| compound | space group | functional | 44 component of the elastic stiffness tensor in Voigt notation [GPa] |
|---|---|---|---|
| PdGa₂Al₂ | #36 | ML-DFT-r2SCAN | 38.1 |